Machine-learning estimates for possibly hypothetical materials (not calculations):

| crystal | theory | remark | threshold shift [V] |
|---|---|---|---|
| amorphous SiO₂/HfO₂ stack with an oxide layer whose cations are 50% carbon and 50% gadolinium | ML-DFT (r2SCAN) | a learned potential made the glass; this method failed a lab check; the HfO2 is largely crystalline | -0.480 |
| amorphous SiO₂/HfO₂ stack with an oxide layer whose cations are 75% tantalum and 25% vanadium | ML-DFT (r2SCAN) | a learned potential made the glass; this method failed a lab check; the HfO2 is largely crystalline | -0.285 |
| amorphous SiO2/HfO2 with an oxide layer of 50% Th and 50% Ti | ML-DFT (r2SCAN) | a learned potential made the glass; this method failed a lab check; the HfO2 is largely crystalline | -0.218 |
| amorphous SiO₂/HfO₂ stack with an oxide layer whose cations are 75% tin and 25% indium | ML-DFT (r2SCAN) | a learned potential made the glass; this method failed a lab check; the HfO2 is largely crystalline | -0.043 |
| amorphous SiO₂/HfO₂ stack with an oxide layer whose cations are 75% tin and 25% niobium | ML-DFT (r2SCAN) | a learned potential made the glass; this method failed a lab check; the HfO2 is largely crystalline | -0.092 |
| amorphous SiO₂/HfO₂ stack with an oxide layer whose cations are 75% neodymium and 25% germanium | ML-DFT (r2SCAN) | a learned potential made the glass; this method failed a lab check; the HfO2 is largely crystalline | -0.460 |
| amorphous SiO₂/HfO₂ stack with an oxide layer whose cations are 75% thallium and 25% beryllium | ML-DFT (r2SCAN) | a learned potential made the glass; this method failed a lab check; the HfO2 is largely crystalline | -1.034 |
| amorphous SiO₂/HfO₂ stack with an oxide layer whose cations are 50% magnesium and 50% thorium | ML-DFT (r2SCAN) | a learned potential made the glass; this method failed a lab check; the HfO2 is largely crystalline | -0.342 |
| amorphous SiO₂/HfO₂ gate stack with 3.6×10¹⁴ cations/cm² in its VO_x dipole layer | ML-DFT (r2SCAN) | a learned potential made the glass; this method failed a lab check; the HfO2 is largely crystalline | -0.233 |
| amorphous SiO2/HfO2 with an oxide layer of 50% Ac and 50% Ti | ML-DFT (r2SCAN) | a learned potential made the glass; this method failed a lab check; the HfO2 is largely crystalline | -0.376 |
| amorphous SiO₂/HfO₂ stack with an oxide layer whose cations are 75% yttrium and 25% tantalum | ML-DFT (r2SCAN) | a learned potential made the glass; this method failed a lab check; the HfO2 is largely crystalline | -0.284 |
| amorphous SiO₂/HfO₂ stack with an oxide layer whose cations are 75% aluminum and 25% gallium | ML-DFT (r2SCAN) | a learned potential made the glass; this method failed a lab check; the HfO2 is largely crystalline | 0.195 |
| amorphous SiO2/HfO2 with an oxide layer of 50% Ag and 50% Ge | ML-DFT (r2SCAN) | a learned potential made the glass; this method failed a lab check; the HfO2 is largely crystalline | -0.710 |
| amorphous SiO2/HfO2 with an oxide layer of 75% Mo and 25% Tl | ML-DFT (r2SCAN) | a learned potential made the glass; this method failed a lab check; the HfO2 is largely crystalline | -0.574 |
| amorphous SiO₂/HfO₂ stack with an oxide layer whose cations are 75% sodium and 25% titanium | ML-DFT (r2SCAN) | a learned potential made the glass; this method failed a lab check; the HfO2 is largely crystalline | -1.326 |
| amorphous SiO₂/HfO₂ stack with an oxide layer whose cations are 75% carbon and 25% lead | ML-DFT (r2SCAN) | a learned potential made the glass; this method failed a lab check; the HfO2 is largely crystalline | -0.836 |